* Zn4AsPI2 (I-4): ML-r²SCAN+rVV10 shear modulus 22 GPa
* As2Ca2F (C2/c, No. 15), evaluated at temperature T = 300 K: ML-DFT (r2SCAN) isotopically pure lattice thermal conductivity 2.6 W/(m K)